Estimates, from a fitted model

For each compound: ML-estimated highest optical phonon frequency [cm⁻¹]; ML-estimated coefficient of linear thermal expansion [10⁻⁶/K]
BaH2Cu(VO4)2, 1900 11.1
MnSb0.25P0.75S3, 550 12.6
Cl0.6Br0.4, 440 49.5
Hf2Se, 210 9.3
GeKSe5Ta, 320 19.4
K2RuO3, 690 22.8
K0.5Li0.5N3, 2100 43.5
P0.5As0.5S, 570 26.2